Estimates, from a fitted model

# ML-estimated band gap [eV]; ML-estimated electronic permittivity; ML-estimated Debye temperature [K]; ML-estimated formation enthalpy [eV/atom]
Ba2MgC2O7: 6.03 2.78 344 -2.64
AgBr2Cs2F: 3.64 2.88 125 -1.80
Hg0.9Zn0.1Te: 0.15 12.9 141 -0.19
Br6Cs2LiLu: 6.15 3.06 146 -2.15
LiAs0.08P0.92: 1.46 8.3 455 -0.58
LiAsS0.2Se1.8: 1.30 8.3 215 -0.65
ClCoO: 2.67 4.44 292 -1.01
Mg2GeSe3.9S0.1: 2.08 5.9 263 -1.00